Task: estimate the ML-DFT-r2SCAN result for the tetragonal Re3Tc2Rh20 (001) surface (I4/m).
Answer: workfunction 4.73 eV

Task: estimate the ML-DFT-r2SCAN result for the cubic CoPtZr2 (100) surface (Fm-3m).
Answer: workfunction 4.17 eV

Q: What does ML-DFT-r2SCAN give for the hexagonal MnNiGe (0001) surface (P63/mmc)?
A: The workfunction is 3.77 eV.

Task: estimate the ML-DFT-r2SCAN result for the monoclinic W4Si3 (010) surface (Pc).
Answer: workfunction 4.58 eV